This document contains no calculations or measurements, only machine-learned estimates of what each named method would give. Some random noise has been added.

System: Ag on Si's site next to Sb on Si's site in diamond cubic Si (Fd-3m); functional: surrogate HSE06; binding energy (positive if they attract) (between neutral defects): 1.6 eV.
Estimated interstitial detachment energy (cost of moving the added interstitial far from the cluster, all species neutral) for an extra Au atom between lattice sites held at the vacancy-centred B2V cluster in diamond cubic elemental silicon (Fd-3m, no. 227) (surrogate HSE06): 5.23 eV.
For the best-site segregation energy (interface minus semiconductor interior) for the Al-on-Si substitution in the interfacial region of ScNi2Ga/Si(110) (remark: an idealized interface), the surrogate r2SCAN value is about -1.31 eV.
Next is the Ta(110)-on-YTaO4(010) (M′-fergusonite structure) interface carrying S at 0.14 monolayer coverage (remark: not checked against measurements), where surrogate r2SCAN puts the relaxed interfacial work of separation at about 1.07 J m⁻².
For a system consisting of the Sn(100)/Al-terminated V2AlC(0001) (211 MAX structure) boundary decorated with 12.2 atoms/nm² of Cl (remark: this method has passed no lab check, and failed one on pairs that react), the surrogate r2SCAN+rVV10 relaxed adhesion energy (work per area to split the interface, minimized over which surface keeps the impurity) is 1.0 J m⁻².
Going by surrogate r2SCAN, the dopant segregation energy for an extra Mn atom between lattice sites at the interface that Si(001) forms with ZrNi2Si2 (remark: an idealized interface) should be -1.7 eV.
The entry for the Mg-on-Si substitution at an interface site in the a-Lu0.8Ti0.2O1.6/Si(001) stack (remark: an idealized interface; a learned potential made the glass) records the surrogate r2SCAN segregation energy per dopant atom as -1.9 eV.
